Values estimated by a neural network for real and hypothetical materials (not simulated directly).

1. ZnTi2O4F2 (C2): ML-r²SCAN electron polaron mass 9.8 m_e
2. Ca3Al2N4 (Pnna): ML-r²SCAN electron polaron mass 0.53 m_e